Estimates for ideal, clean interfaces

formula, method, work of separation W_sep [J m-2]
tetragonal GeO2 (100)/cubic Mg3NF3 (100), ML-estimated r²SCAN+rVV10, 1.16
Pnma CaH2(100) on P42/mmc PtS(101), ML-estimated r²SCAN+rVV10, 1.9